Calculated results with some random noise added

Q: What does approximate HSE06 give for Sc on the Hf site paired with a Ta atom occupying a Hf site in monoclinic HfO2?
A: The complex binding energy, Sc_Hf(-1) + Ta_Hf(-1) → Sc_Hf–Ta_Hf(-2) is -0.01 eV.

Task: estimate the approximate HSE06 result for N substituting for C and Cl at a site normally held by C side by side in 4H-SiC.
Answer: pair binding energy (Cl_C(+2) + N_C(+1) → Cl_C–N_C(+3)) -0.53 eV